Within ML-r2SCAN+rVV10 with HSE06 band edges, cobalt(111) (Fm-3m) on top of IGZO(11-20) (R3m) (remark: this method failed a lab check) is found to have an electron barrier height of 0.19 eV.
Within ML-r2SCAN+rVV10 with HSE06 band edges, Pd2B(101) (Pnnm) on top of tin monoxide (001) (P4/nmm) (remark: this method failed a lab check) is found to have an electron barrier height of -0.17 eV.
Within ML-r2SCAN+rVV10 with HSE06 band edges, TiRu(100) (Pm-3m) on top of lanthanum tantalate (100) (P21/c) (remark: this method failed a lab check) is found to have an electron barrier height of 0.44 eV.
Within ML-r2SCAN+rVV10 with HSE06 band edges, titanium(0001) (P63/mmc) on top of Ba5Sb4(201) (Cmce), fit 2 (remark: this method failed a lab check) is found to have an electron barrier height of 0.14 eV.
Within ML-r2SCAN+rVV10 with HSE06 band edges, P4/mmm TaRu(110) on Pnma Mg2SiO4(100) (remark: this method failed a lab check) is found to have an electron barrier height of 2.27 eV.
Ru5Si3(110) (Pbam) on top of VFeSb(110) (F-43m) was studied in ML-r2SCAN+rVV10 with HSE06 band edges (remark: this method failed a lab check), where its electron barrier height equals 0.63 eV.
Within ML-r2SCAN+rVV10 with HSE06 band edges, nickel germanide (101) (Pnma) on top of hafnium silicate (101) (I41/amd) (remark: this method failed a lab check) is found to have an electron barrier height of 3.96 eV.
CuMnAs(100) (P4/nmm) on top of bismuth selenide (0001) (R-3m) was studied in ML-r2SCAN+rVV10 with HSE06 band edges (remark: this method failed a lab check), where its electron barrier height equals -0.75 eV.
gold(110) (Fm-3m) on top of lead chloride (100) (Pnma) was studied in ML-r2SCAN+rVV10 with HSE06 band edges (remark: this method failed a lab check), where its electron barrier height equals 1.53 eV.
Within ML-r2SCAN+rVV10 with HSE06 band edges, Zr5Te4(100) (I4/m) on top of CaGeN2(001) (I-42d) (remark: this method failed a lab check) is found to have an electron barrier height of 1.92 eV.
Within ML-r2SCAN+rVV10 with HSE06 band edges, HoRh(110) (Pm-3m) on top of cadmium sulfide (110) (F-43m) (remark: this method failed a lab check; 4f levels left out) is found to have an electron barrier height of -0.15 eV.
Pm-3m ZrRh3(100) on Fm-3m Li3Sb(110), fit 2 was studied in ML-r2SCAN+rVV10 with HSE06 band edges (remark: this method failed a lab check), where its electron barrier height equals 0.48 eV.
gallium(100) (Cmce) on top of ruthenium diphosphide (101) (Pnnm) was studied in ML-r2SCAN+rVV10 with HSE06 band edges (remark: this method failed a lab check), where its electron barrier height equals 0.52 eV.
Fm-3m Pt(110) on P42/mnm TiO2(110) was studied in ML-r2SCAN+rVV10 with HSE06 band edges (remark: this method failed a lab check), where its electron barrier height equals 0.65 eV.
Within ML-r2SCAN+rVV10 with HSE06 band edges, Fm-3m Ag(100) on Cmc21 K2GeTe3(110) (remark: this method failed a lab check) is found to have an electron barrier height of 0.33 eV.
hafnium tritelluride (001) (P21/m) on top of KAgO(110) (I4/mmm), fit 2 was studied in ML-r2SCAN+rVV10 with HSE06 band edges (remark: this method failed a lab check), where its electron barrier height equals 2.16 eV.